Output of a DFT surrogate for known or invented materials

Cu2BeSiS4 (space group Pmn21) was studied in ML-r2SCAN, where its shear modulus of elasticity equals 46.4 GPa.

monoclinic LaGeGaO₅ (space group Cc, monoclinic) was studied in ML-HSE06, where its estimated electronic band gap equals 4.84 eV.

the cubic Y₈Ru₃Pt₂(211) surface (space group I4̄3d, cubic) was studied in ML-r2SCAN, where its vacuum work function equals 2.97 eV.

monoclinic AgSbMoTeO₈ (space group P2/c, monoclinic) was studied in ML-HSE06, where its estimated electronic band gap equals 3.27 eV.

Within an ML model of an optimally tuned hybrid with spin-orbit coupling, orthorhombic K₃BiSe₄ (space group Pnma, orthorhombic) is found to have an estimated electronic band gap of 2.41 eV.

Nb3GeSe6Br9 (space group P21/m) was studied in ML-r2SCAN+rVV10, where its electron effective mass m* equals 2.40 mₑ.

Within ML-r2SCAN, tetragonal VPd₁₅Sn₄ (space group P4/mmm, tetragonal) is found to have a shear modulus of elasticity of 65 GPa.

the interface between crystalline Hf₃TaN₄ and a-HfSiO₄, interfacial oxygen 2 nm⁻² was studied in ML-r2SCAN (remark: a learned potential made the glass), where its unrelaxed W_ad equals 2.95 J/m².